Surrogate-model predictions

estimated r2SCAN+rVV10 gives F-43m BeTe(111)A on Cmcm InVO4(010) a work per unit area to separate the interface into two free surfaces of 1.55 J m⁻².

estimated r2SCAN+rVV10 predicts that tetragonal ZnSnAs2 (110) covered by TaN (10-10) (P-6m2) (remark: this method failed a lab check: work of separation) has a work per unit area to separate the interface into two free surfaces of 0.48 J m⁻².

estimated r2SCAN+rVV10 gives hexagonal NbAu2 (11-20) covered by tetragonal Y2BiO2 (001) a work per unit area to separate the interface into two free surfaces of 3.09 J m⁻².

estimated r2SCAN+rVV10 predicts that orthorhombic Rb2P3 (111) covered by fcc Au (111) (remark: this method failed a lab check: work of separation) has a work per unit area to separate the interface into two free surfaces of 0.86 J m⁻².

estimated r2SCAN+rVV10 gives cubic CdF2 (110) covered by orthorhombic NdGaO3 (001) a work per unit area to separate the interface into two free surfaces of 1.72 J m⁻².

estimated r2SCAN+rVV10 predicts that L21 Co2FeAl (111) covered by rhombohedral Bi (01-12) has a work per unit area to separate the interface into two free surfaces of 2.65 J m⁻².

estimated r2SCAN+rVV10 gives R-3m PtTe(0001) on Fm-3m Li2S(110) (remark: this method failed a lab check: work of separation) a work per unit area to separate the interface into two free surfaces of 0.35 J m⁻².

estimated r2SCAN+rVV10 gives tetragonal NbP (001) covered by cubic ScSb (100) a work per unit area to separate the interface into two free surfaces of 2.56 J m⁻².

estimated r2SCAN+rVV10 predicts that a Zn (0001) coating on wurtzite-type GaN (11−20) (remark: this method failed its lab check) has a reversible work per unit area to separate the interface into two free surfaces of 1.31 J m⁻².

estimated r2SCAN+rVV10 predicts that Pm-3m BaNbO3(100) on Immm K2PtS2(001) (remark: this method failed a lab check: work of separation) has a work per unit area to separate the interface into two free surfaces of 0.46 J m⁻².

estimated r2SCAN+rVV10 predicts that Cmcm TaB(010) on P63/mmc CuScO2(10-10) (remark: this method failed a lab check: work of separation) has a work per unit area to separate the interface into two free surfaces of 2.83 J m⁻².

estimated r2SCAN+rVV10 predicts that δ-Ni2Si (001) covered by β-W (110) has a work per unit area to separate the interface into two free surfaces of 5.55 J m⁻².